Properties predicted by machine learning for possibly hypothetical materials (not simulated directly)

compound & space group & system & functional & remark & result \\
\hline
Cu$_3$SeS$_3$Cl & No. 160 & - & ML-r²SCAN & - & vibrational free energy at 600 K -161 meV/atom \\
Ti2VPd & P42/mmc & - & ML-r²SCAN & - & logarithmic volume derivative of the magnetic moment 3.42 \\
Hf$_2$Ta$_3$Mo$_4$C$_6$ & No. 82 & - & ML-r²SCAN & - & Poisson's ratio ν 0.268 \\
SnB$_{22}$H$_{14}$O$_2$ & No. 2 & - & ML-HSE & - & predicted smallest direct gap 3.54 eV \\
MgHgSn2As4 & I-4 & O on As's site, in the growth that favours it most & ML-r2SCAN+rVV10 with HSE06 band edges & further charges may be stable & charge-state 0 formation energy (E$_F$ at the VB maximum) 2.98 eV \\
YIr$_2$ & No. 65 & - & ML-r²SCAN & - & spectral reflectance R(λ) at 450 nm 61.7 % \\
Ca2AgZn2 & C2/m & - & ML-r²SCAN & - & ε$_2$^inter(1.25 eV) 23.4 \\
Fr$_3$I$_2$Cl$_9$ & No. 194 & - & ML-r2SCAN+U+rVV10 & - & D$_{calc}$ 4.24 g/cm3 \\
Nb$_3$CuNi$_2$Ir$_2$Rh & No. 25 & - & ML-r²SCAN & - & density of states at the Fermi energy 0.565 per eV per atom \\
KAuOF$_3$ & No. 12 & - & ML-r2SCAN+U & - & second-order elastic constant C$_{44}$ 13.1 GPa \\
Ag$_2$PtF$_6$ & No. 35 & - & ML-r²SCAN & - & max. polar LO freq. 612 cm⁻¹ \\
Cs₂PtCl₅F & I4mm, No. 107 & - & ML-r2SCAN+rVV10 shifted to the HSE06 gap & - & ideal solar conversion efficiency of a 0.5 micron thick PV cell without phonon-assisted absorption 0.7 % \\
Cs$_2$RbPaSe$_4$ & No. 10 & - & ML-r2SCAN + SOC & - & spin-splitting coefficient α$_{CB}$ 0.0000 eV Å \\
InGaP (In fraction 0.75)/AlGaSb (Al fraction 0.375) heterojunction, coherently strained to (001)-oriented GaSb & - & - & ML-HSE06 + SOC & - & predicted E$_g$(first layer) 0.70 eV \\
cobalt(0001)/FeSi-type cobalt monosilicide (001) stack & - & - & ML-r2SCAN+rVV10 & - & interfacial distance 1.88 Å \\
Fr$_2$SeO$_4$ & No. 62 & - & ML-r2SCAN + SOC & - & spin-splitting coefficient α$_{CB}$ 0.0000 eV Å \\